Estimated by a model fitted to DFT

Formula  Method  Remark  Work of separation (WoS) [J m-2]
orthorhombic ZrPtGe(001) covered by face-centered cubic Pb(111)  ML-estimated r2SCAN+rVV10  -  1.89
full-Heusler Co2MnAl(110) covered by tetragonal Zr2Si(001)  ML-estimated r2SCAN+rVV10  -  3.76
rhombohedral KErTe2(0001) covered by wurtzite-stannite Cu2HgSiSe4(010)  ML-estimated r2SCAN+rVV10  -  0.26
palmierite-type Sr3V2O8(01-12) covered by cubic TbHg(100)  ML-estimated r2SCAN+rVV10  this method failed a lab check: work of separation  1.46
trigonal Ta2C(10-10) covered by orthorhombic Hf3AlN(021)  ML-estimated r2SCAN+rVV10  -  5.53
Pm-3m HoHg(100) on Pm-3n Mo3Ge(100)  ML-estimated r2SCAN+rVV10  -  3.42
orthorhombic K2Se3(010) covered by face-centered cubic Al(111)  ML-estimated r2SCAN+rVV10  this method failed a lab check: work of separation  1.42
tetragonal PtS(101) covered by tetragonal ZrS(001)  ML-estimated r2SCAN+rVV10  this method failed a lab check: work of separation  1.84
R32 Ni3Se2(10-11) on P-1 Nb2Se9(001)  ML-estimated r2SCAN+rVV10  this method failed a lab check: work of separation  0.73
skutterudite IrSb3(110) covered by orthorhombic perovskite NaMgF3(001)  ML-estimated r2SCAN+rVV10  -  0.4
hexagonal AlN(0001)A covered by hexagonal ZnO(0001)A  ML-estimated r2SCAN+rVV10  -  3.3
tetragonal Ba3SiO5(001) covered by B1 KF(100)  ML-estimated r2SCAN+rVV10  -  0.42
Pm-3m ScPt3(100) on P-3m1 Sc2C(0001)  ML-estimated r2SCAN+rVV10  -  4.8
trigonal CaMg2N2(0001) covered by monoclinic Ga2S3(010)  ML-estimated r2SCAN+rVV10  -  0.85
CrSi2-type NbGe2(10-10) covered by cubic TiN(100)  ML-estimated r2SCAN+rVV10  -  1.8
orthorhombic SrCaSi(001) covered by δ-TaNi3(001)  ML-estimated r2SCAN+rVV10  this method failed a lab check: work of separation  2.49
ζ-Fe2N-type W2C(010) covered by tetragonal WSi2(001)  ML-estimated r2SCAN+rVV10  -  4.58
orthorhombic CsS(101) covered by Mn5Si3-type Ti5Si3(10-10)  ML-estimated r2SCAN+rVV10  this method failed a lab check: work of separation  2.23
spinel MgSc2S4(110) covered by orthorhombic Sc2Se3(001)  ML-estimated r2SCAN+rVV10  -  0.83
cubic Nb3Ge(100) covered by face-centered cubic Al(100)  ML-estimated r2SCAN+rVV10  -  3.93
cubic LaS(100) covered by cubic HfN(100)  ML-estimated r2SCAN+rVV10  -  1.09
tetragonal SnO2(100) covered by TaN(10-10) [P-6m2]  ML-estimated r2SCAN+rVV10  this method failed a lab check: work of separation  0.88
trigonal Ta2C(10-10) covered by D8m W5Si3(100)  ML-estimated r2SCAN+rVV10  -  4.05
cubic V3Ge(100) covered by rhombohedral Ni3C(11-23)  ML-estimated r2SCAN+rVV10  -  4.33